## sodium hydride (NaH) in Ima2
ML-r²SCAN and r²SCAN+rVV10 results
electronic permittivity: 2.75

## Ge₃WN₄ in P6₃
ML-HSE results
electronic permittivity: 7.24

## AuSb2F12 in P-1
ML-HSE results
electronic permittivity: 2.26

## Ca2GeO4 in Fd-3m
ML-HSE results
electronic permittivity: 3.25

## TaAsO4 in Aea2
ML-r²SCANh results
electronic permittivity: 4.28

## Ta₂MoO₆ in Cmce
ML-HSE results
electronic permittivity: 6.83

## Sn₄Ge₄SeS₇ in P2₁
ML-r²SCAN results
electronic permittivity by r2SCAN: 11.9

## Sr3In3TaW2O14 in P321
ML-HSE results
electronic permittivity: 4.25

## Na₂Cu₂Ge₄O₁₁ in P-1
ML-HSE results
electronic permittivity: 3.04

## Hf₂Ni₂AlSb in I-42d
ML-r²SCANh results
electronic permittivity: 17.8

## ErV₂O₆ in P-1
ML-HSE06, on the structure from r²SCAN+U results
electronic permittivity in HSE06: 4.73

## BaSr7Se7S in R3
ML-r²SCAN results
electronic permittivity: 4.63

## Sr2ZrSe2S2 in I4/mmm
ML-r²SCAN and r²SCAN+rVV10 results
electronic permittivity: 6.94

## YCrNbO7 in P21/c
ML-HSE results
electronic permittivity: 3.77

## Sr₄Ti₂Nb₂Bi₄O₁₉ in R3
ML-HSE results
electronic permittivity: 4.99

## Ti₂Zn₂CoHgO₈ in P1
ML-r²SCAN results
electronic permittivity: 5.58

## double perovskite Sr₂ZnUO₆
ML-HSE results
electronic permittivity: 3.96

## In4NP3 in Amm2
ML-r²SCAN and r²SCAN+rVV10 results
electronic permittivity: 10.3

## CaCe(CO₃)₂F in C2/c
ML-HSE results
electronic permittivity: 2.78

## Na₃Ce₃Te₂Se₁₀S₆ in P1
ML-HSE results
electronic permittivity: 7.47

## LuGaO₃ in Pnma
ML-HSE results
electronic permittivity: 3.99

## InSi₂Te₃ in P1
ML-r²SCAN results
electronic permittivity by r2SCAN: 10.8

## BaLiBe₄PS₉ in P3
ML-r²SCAN results
electronic permittivity by r2SCAN: 4.92

## Sr5UCd3Ga12O29 in P-1
ML-r²SCAN results
electronic permittivity: 3.44